Machine-learning estimates, not calculations

1. P-3m1 TiTe2(0001) on P-3m1 Pd3P2S8(0001): surrogate r2SCAN+rVV10 (remark: this method failed a lab check: work of separation) separation work 0.13 J m⁻²
2. YGe3(021) on a LiPb(10-11) substrate: surrogate r2SCAN+rVV10 separation work 1.31 J m⁻²
3. K2Se(110) on a SnTe(110) substrate: surrogate r2SCAN+rVV10 separation work 0.46 J m⁻²
4. Pd7Se4(110) on a RbAlF4(100) substrate: surrogate r2SCAN+rVV10 (remark: this method failed a lab check: work of separation) separation work 0.46 J m⁻²
5. Cmcm YGe(010) on P63mc BeO(10-10): surrogate r2SCAN+rVV10 (remark: this method failed a lab check: work of separation) separation work 1.58 J m⁻²
6. Pnnm NiSb2(010) on P213 CoSi(110): surrogate r2SCAN+rVV10 separation work 1.52 J m⁻²
7. Immm Nb3B4(001) on P63/mmc Mg(10-10): surrogate r2SCAN+rVV10 separation work 2.81 J m⁻²
8. Hf(0001) on a Sr3Ti2O7(001) substrate: surrogate r2SCAN+rVV10 (remark: this method failed a lab check: work of separation) separation work 1.82 J m⁻²